Machine-learning estimates, not calculations

{"formula": "Ca₂GeO₄(100) (Pnma)/Te₂O₅(001) (P2₁) interface", "xc": "surrogate r2SCAN+rVV10", "work of separation [J/m²]": 1.22}